About these data: all values are estimated by a machine-learned model of the named method and are neither calculated nor measured. Some random noise has been added.

At the surrogate r2SCAN level, the relaxed separation work for ZnO(10-10) coated with Pt(001), with 8.4 atoms/nm² of carbon at the boundary (remark: not checked against measurements) is 1.1 J m-2.
In this work, the relaxed work of separation for an interface holding 2.1 aluminum atoms per square nanometre between Sn(100) and Si-ended Ti3SiC2(0001) (remark: this method has passed no lab check, and failed one on pairs that react) at the surrogate r2SCAN+rVV10 level is 1.3 J m-2.
For a single silver interstitial at the interface between ScSb and Si(001) (remark: an idealized interface), surrogate r2SCAN gives the interface segregation energy (lowest-energy interface site minus semiconductor bulk site) as -2.1 eV.
Checked the surrogate HSE06 pairing energy for neutral defects (energy cost of separating the pair) for the vacancy-germanium pair (Vac<sub>Ti</sub>–Ge<sub>Ti</sub>) in rutile titanium(IV) oxide (P4<sub>2</sub>/mnm, tetragonal) and got -0.02 eV.
The surrogate HSE06 functional places the pair binding energy for neutral pair from neutral constituents (energy released on pairing) for a H interstitial paired with a substitutional Te impurity at the O site in rutile (titanium dioxide) at -0.9 eV.
For one zinc atom in an interstitial position at the interface of Si(001) with an overlayer of a-La2O3 (remark: an idealized interface; a learned potential made the glass), the surrogate r2SCAN dopant segregation energy (best interface site relative to the semiconductor interior, negative if the interface is preferred) is -1.9 eV.
In the surrogate r2SCAN description of the niobium interstitial at an interface site in the RuB2/Ge(001) stack (remark: an idealized interface), the interface segregation energy (referenced to the dopant inside the semiconductor, negative if the best interface site attracts it) is -1.93 eV.
With exchange and correlation described by surrogate HSE06, the E$_{b}$ (neutral pair from neutral constituents, positive = bound) for silicon-site phosphorus paired with a gold interstitial defect in zinc-blende SiGe (No. 216, ordered alloy) is 0.7 eV.
Question: For Mo_i-Sc_i in CuAu-I ordered InGaAs2 (chemically ordered alloy), what is the E_bind (neutral pair from neutral constituents, positive means attraction) in surrogate HSE06? Answer: 1.43 eV.
Q: What is the surrogate HSE06 binding energy (positive if they attract) (between neutral defects) for the Ag–P complex (Ag_i–P_C) in 3C-silicon carbide? A: about 1.01 eV.
Evaluating the E_bind for neutral defects (> 0 is attractive) for a Nb–Mn defect pair (Nbᵢ–Mnᵢ) in cubic Sc₂O₃ with surrogate HSE06 gives 0.6 eV.
At the surrogate r2SCAN level, the interface segregation energy (lowest-energy interface site minus semiconductor bulk site) for interstitial niobium at the interface of Pt3Si (cementite type) on SiGe(110) (remark: an idealized interface) is -2.92 eV.
Note on the Sn(100)/YF3(010) interface after the addition of 1.4e15 hydrogen atoms per square centimetre (remark: this method failed a lab check: a work of adhesion's change between two substrates): relaxed work of separation (cost per unit area of detaching the film, with the impurity on the more favourable face) with surrogate r2SCAN+rVV10 is about 0.2 J m-2.
